Compound	Symmetry	Functional	Birefringence Δn
lithium stannate (Li2SnO3)	C2/c, #15	ML-DFT-r2SCAN	0.10
IrV2O7	Pa-3, #205	ML-DFT-r2SCAN	0.03
Y4S4Se3	Amm2, #38	ML-DFT-r2SCAN	0.62
ErCr3O2(SeO3)2Cl	Pmmn, #59	ML-DFT-HSE06	0.09